ML-HSE06 predicts that the Mn_{In} defect in Sc4In4Te3S9 in P-3 (remark: further charges may be stable) has a trap level Et − Ev (0/−1) of 0.23 eV.